Learned estimates of DFT results (not calculations).

Ta<sub>13</sub>S<sub>67</sub>Se<sub>20</sub> glass was studied in ML-r2SCAN+rVV10 (remark: a learned potential made the glass), where its Young's modulus equals 15.3 GPa. 44.9Li<sub>2</sub>O-55.1ZrO<sub>2</sub> glass (mol%) was studied in ML-r2SCAN+rVV10 (remark: a learned potential made the glass), where its Young's modulus equals 100 GPa.